Surrogate-model predictions

Compound, Symmetry, Case, Functional, Result
rock-salt MgO, -, Ca on Mg's site next to interstitial Cu, ML-estimated HSE06, binding energy (positive if they attract) (Ca_Mg(0) + Cu_i(+1) → Ca_Mg–Cu_i(+1)) 0.1 eV
bixbyite In2O3, -, Mg on the In sublattice and a single Na atom replacing In side by side, estimated HSE06, binding energy (positive if they attract) (Mg_In(0) + Na_In(0) → Mg_In–Na_In(0)) 1.22 eV
rutile GeO2, -, La on the Ge site paired with Si in place of one Ge atom, estimated HSE06, charge-conserving binding energy for La_Ge(+1) + Si_Ge(0) → La_Ge–Si_Ge(+1) 0.51 eV
zinc-blende ZnS, F-43m, Ga_Zn-V_Zn pair, ML-HSE06, neutral binding energy 2.87 eV
monoclinic HfO2, -, Zr on the Hf sublattice immediately neighbouring the Re_Hf substitutional defect, surrogate HSE06, fixed-charge binding energy (q = +2) 0 eV
diamond-cubic Ge, Fd-3m, first-neighbour pair formed by the Si_Ge substitutional defect and the C_i defect, surrogate HSE06, binding energy of the complex formed via Si_Ge(0) + C_i(0) → Si_Ge–C_i(0) 0.52 eV
2H-WSe2, P63/mmc, "nearest-neighbor pair of an extra, interstitial K atom and Si replacing a W atom", ML-HSE06, binding energy at E_F = the conduction band's bottom 1 eV
bixbyite Sc2O3, -, Re_Sc-W_Sc complex, ML-predicted HSE06, E_B (neutral) 0.89 eV
zincblende InP, F-43m, substitutional Zr on the In site complexed with vanadium at an interstitial site, surrogate HSE, binding energy (positive if they attract) (between neutral defects) 0.31 eV
zinc-blende SiGe, -, "P_Si-Co_i pair, an ordered alloy", ML-estimated HSE06, binding energy when E_F lies at mid-gap -0.38 eV
wurtzite AlN, -, In at a site normally held by Al immediately neighbouring the O interstitial, ML-HSE06, binding energy (positive if they attract) (Fermi level at mid-gap) -0.04 eV
4H-SiC, -, Mg on Si's site next to interstitial N, ML-estimated HSE06, "complex binding energy, Mg_Si(-2) + N_i(0) → Mg_Si–N_i(-2) 0.53 eV"